PdSn4/InAs(001) by ML-DFT (r2SCAN) => interfacial energy γ 0.54 J m-2
TiRe/Ge(110) by ML-DFT (r2SCAN) => interfacial energy γ 0.43 J m-2
ZrIr3/ZnTe(001) by ML-DFT (r2SCAN) => interfacial energy γ 0.87 J m-2
IrSn/3C-SiC(110) by ML-DFT (r2SCAN) => interfacial energy γ 1.69 J m-2
VNi2Ga/Ge(110) by ML-DFT (r2SCAN) => interfacial energy γ 0.59 J m-2
Ti2Cu3/GaN(000-1) by ML-DFT (r2SCAN) => interfacial energy γ -0.22 J m-2
MoNi4/4H-SiC(000-1) by ML-DFT (r2SCAN) => interfacial energy γ 1.22 J m-2
TiPt3 on Cd2SeTe(110) by ML-DFT (r2SCAN) => interfacial energy γ 1.02 J m-2
PdCu on Si(001), with segregated Y by ML-DFT (r2SCAN) => interfacial energy γ -1.16 J m-2
Nb5Si3/Ge(110) by ML-DFT (r2SCAN) => interfacial energy γ 1.19 J m-2
IrSn/GaSb(001) by ML-DFT (r2SCAN) => interfacial energy γ 0.57 J m-2
Y3Ge5/AlGaN2(10-10) by ML-DFT (r2SCAN) => interfacial energy γ 0.60 J m-2
ZrC/AlSb(001) by ML-DFT (r2SCAN) => interfacial energy γ 0.87 J m-2
Nb3Ge/AlGaN2(0001) by ML-DFT (r2SCAN) => interfacial energy γ 0.70 J m-2
TiPdGe/AlGaAs2(110) by ML-DFT (r2SCAN) => interfacial energy γ 0.89 J m-2
Nb2AlC on GaP(001) by ML-DFT (r2SCAN) => interfacial energy γ 0.34 J m-2